The following values are all machine-learning estimates of the named functional's results, rather than calculations or measurements. Some random noise has been added.

Estimated r2SCAN+rVV10 puts the relaxed separation energy per unit area for Ta(110) in contact with AlF3(10-10) across an interface containing a sheet density of 5.8e14 sulfur atoms per cm² (remark: this method failed a lab check: a work of adhesion's change between two substrates) at about 0.2 J m⁻².
This section concerns the Cu(111)/HfSiO4(101) interface with sulfur at 8.0 atoms per nm² (remark: not checked against measurements), whose relaxed work of adhesion in estimated DFT (r2SCAN) is 0.3 J m⁻².
The table lists the estimated DFT (r2SCAN) relaxed film-substrate work of separation for an overlayer of RuAl(110) on WC-terminated W2C(110) with 2.5e14 fluorine atoms per square centimetre at the buried interface (remark: not checked against measurements) as about 2.8 J m⁻².
For the In(101)/rock salt-type TaN(110) junction incorporating a sheet density of 7.3e14 carbon atoms per cm² (remark: this method has passed no lab check, and failed one on pairs that react), the relaxed separation work (lower of the values for leaving the impurity on the film or on the substrate) expected from estimated r2SCAN+rVV10 is 2.08 J m⁻².
The entry for Cr(110) on Ta-terminated tungsten carbide-type TaN(0001) with 1.3e15 atoms/cm² of boron trapped beneath the film (remark: not checked against measurements) records the estimated DFT (r2SCAN) relaxed interfacial work of separation as 6.09 J m⁻².
Going by estimated r2SCAN+rVV10, the relaxed work of adhesion for the Sb(0001)/La2O3(0001) interface with 3.3 oxygen atoms per square nanometre (remark: this method failed a lab check: a work of adhesion's change between two substrates) should be about 0.7 J m⁻².
System: the interface between TiN(001) and YTaO4(010) containing an amount of oxygen equivalent to 0.11 ML (remark: this method failed a lab check: a work of adhesion's change between two substrates); functional: estimated r2SCAN+rVV10; interfacial work of separation (both surfaces relaxed, impurity retained by the one that binds it more strongly): about 0.98 J m⁻².
If estimated r2SCAN+rVV10 is used for the Mo(110)/Mo-terminated SrMoO3(001) boundary decorated with hydrogen at a coverage of 2/3 ML (remark: this method has passed no lab check, and failed one on pairs that react), the resulting relaxed work of separation is about 1.7 J m⁻².
The relaxed work of separation (cost per unit area of detaching the film, with the impurity on the more favourable face) obtained with estimated DFT (r2SCAN) for Au(001) on NiGe(011) with 8.4 atoms/nm² of hydrogen between them (remark: not checked against measurements) is 1.2 J m⁻².
The estimated r2SCAN+rVV10 value of the relaxed adhesion energy (work per area to split the interface, minimized over which surface keeps the impurity) for Ba(110) in contact with Ta2Si(112) across an interface containing 8.4e14 boron atoms per square centimetre (remark: this method has passed no lab check, and failed one on pairs that react) is about 2.22 J m⁻².
Estimated r2SCAN+rVV10 work of separation for a layer of W(110) on a substrate of YF3(001) with a sheet density of 9.2e14 phosphorus atoms per cm² sandwiched between them (remark: this method failed a lab check: a work of adhesion's change between two substrates): 0.6 J m⁻².
We consider an interface holding a sheet density of 1.3e15 sulfur atoms per cm² between Al3Sc(111) and TaSi2(0001) (remark: this method has passed no lab check, and failed one on pairs that react), for which the estimated r2SCAN+rVV10 work of separation is 1.8 J m⁻².
The estimated DFT (r2SCAN) relaxed work of adhesion for the Pd(111)/TiN(001) junction incorporating nitrogen at a dose of 6.7e14 cm^-2 (remark: not checked against measurements) is about 1.26 J m⁻².
The short answer is that the estimated DFT (r2SCAN) work of separation for the Ta(110)/YAlO3(100) interface with 2.6e14 atoms/cm² of chlorine (remark: not checked against measurements) is 0.7 J m⁻².
Using estimated r2SCAN+rVV10, we find that the work of separation (relaxed separated slabs minus the joined interface, per unit area, with the impurity on its preferred side) for the Ga(010)/MgF2(110) boundary decorated with 8.4e14 atoms/cm² of chlorine (remark: this method failed a lab check: a work of adhesion's change between two substrates) is 0.5 J m⁻².
The estimated DFT (r2SCAN) result for the work of separation after relaxation of B-terminated MgB2(10-14) coated with Cu(111), with hydrogen impurities at 5.8e14 cm⁻² at the boundary (remark: not checked against measurements) is about 1.66 J m⁻².
With the estimated DFT (r2SCAN) functional, the relaxed separation energy per unit area for the interface between CoAl(110) and ε-TaN-type TaN(11-20) containing manganese at 1/3 monolayer coverage (remark: not checked against measurements) works out to 2.3 J m⁻².
